Task: estimate the ML-r2SCAN+U result for UMoO6 (P1).
Answer: high-frequency relative permittivity 4.38

Task: estimate the ML-r²SCAN result for WScNaTeO8 (No. 119).
Answer: high-frequency dielectric constant ε∞ (r2SCAN) 3.87

Task: estimate the ML-HSE06 result for Sr5ZnS6 (C2/m).
Answer: high-frequency relative permittivity 4.59

Task: estimate the ML-HSE06 result for ZrBi2CaS6 (No. 15).
Answer: high-frequency relative permittivity 7.88